Machine-learning estimates, not calculations

ML-estimated r2SCAN+rVV10 run on K(110) on top of Y-terminated YB₂(0001) (remark: this method has passed no lab check, and failed one on pairs that react) finished: ideal work of separation = 0.6 J m⁻²
ML-estimated r2SCAN+rVV10 run on P4/mbm Hf3Ge2(110) on F-43m BeSe(110) (remark: this method failed a lab check: work of separation) finished: ideal work of separation = 1.9 J m⁻²
ML-estimated r2SCAN+rVV10 run on Pa-3 PdAs2(111) on P-3m1 Sc2C(0001) finished: ideal work of separation = 3.2 J m⁻²
ML-estimated r2SCAN+rVV10 run on P2₁/c Pb₂O₃(100)/Fm3̄m SrF₂(110) stack finished: ideal work of separation = 1 J m⁻²
ML-estimated r2SCAN+rVV10 run on P63/mmc Ta2GaC(0001) on Fm-3m Li2S(110) (remark: this method failed a lab check: work of separation) finished: ideal work of separation = 1.5 J m⁻²
ML-estimated r2SCAN+rVV10 run on I4₁md TaP(001)/I4/mcm Mo₅Si₃(100) stack finished: ideal work of separation = 5 J m⁻²
ML-estimated r2SCAN+rVV10 run on Fm-3m AcH2(111) on Ibam V6Si5(011) finished: ideal work of separation = 1.8 J m⁻²
ML-estimated r2SCAN+rVV10 run on Cmcm YSi(111) on I41md NbAs(101) finished: ideal work of separation = 2.1 J m⁻²
ML-estimated r2SCAN+rVV10 run on P6₃/mcm Ti₅Si₃(0001)/P6₃/mmc Hf(0001) stack finished: ideal work of separation = 3.8 J m⁻²
ML-estimated r2SCAN+rVV10 run on Ce(111) on ZrO2(−111) (baddeleyite structure) (remark: this method failed a lab check: a work of adhesion's change between two substrates) finished: ideal work of separation = 1.8 J m⁻²
ML-estimated r2SCAN+rVV10 run on Pca2₁ ZrO₂(100)/Fd3̄m Lu₂Ti₂O₇(100) stack finished: ideal work of separation = 1.7 J m⁻²
ML-estimated r2SCAN+rVV10 run on P6₃/mmc V₂AlC(0001)/Fm3̄m LaMg₃(111) stack finished: ideal work of separation = 2.9 J m⁻²
ML-estimated r2SCAN+rVV10 run on Im3̄m Nb(110)/Pnma Ni₂Si(100) stack finished: ideal work of separation = 4.3 J m⁻²
ML-estimated r2SCAN+rVV10 run on P6₃/mmc Hf₂S(0001)/P4₂/mnm TiO₂(100) stack (remark: this method failed a lab check: work of separation) finished: ideal work of separation = 3.1 J m⁻²
ML-estimated r2SCAN+rVV10 run on Ce(111) on top of TiAl-terminated Ti₃AlC(001) (remark: this method has passed no lab check, and failed one on pairs that react) finished: ideal work of separation = 2.6 J m⁻²
ML-estimated r2SCAN+rVV10 run on P3̄1c Ti₆O(101̄0)/Fm3̄m YN(100) stack (remark: this method failed a lab check: work of separation) finished: ideal work of separation = 3.5 J m⁻²
ML-estimated r2SCAN+rVV10 run on Fm3̄m Mg₂Sn(111)/Fm3̄m ZrO₂(111) stack finished: ideal work of separation = 0.8 J m⁻²
ML-estimated r2SCAN+rVV10 run on P6̄m2 MoP(0001)/P6₃mc GaN(0001)B stack (remark: this method failed a lab check: work of separation) finished: ideal work of separation = 3.9 J m⁻²
ML-estimated r2SCAN+rVV10 run on R-3m Sr2NI(0001) on P4/nmm CaHI(001) finished: ideal work of separation = 0.2 J m⁻²
ML-estimated r2SCAN+rVV10 run on P6̄m2 TaN(112̄0)/R3̄m CdCl₂(0001) stack (remark: this method failed a lab check: work of separation) finished: ideal work of separation = 0.9 J m⁻²
ML-estimated r2SCAN+rVV10 run on I4₁/amd YSi₂(001)/Fd3̄m NdPt₂(100) stack finished: ideal work of separation = 3.6 J m⁻²
ML-estimated r2SCAN+rVV10 run on P4₂/mnm CrO₂(110)/I4̄2d MgSiAs₂(101) stack (remark: this method failed a lab check: work of separation) finished: ideal work of separation = 1.5 J m⁻²
ML-estimated r2SCAN+rVV10 run on P6̄m2 WC(101̄1)/Pnma HfSi(001) stack finished: ideal work of separation = 3.7 J m⁻²
ML-estimated r2SCAN+rVV10 run on Fm3̄m Ir(100)/P4̄3m Cu₃TaS₄(100) stack (remark: this method failed a lab check: work of separation) finished: ideal work of separation = 1.9 J m⁻²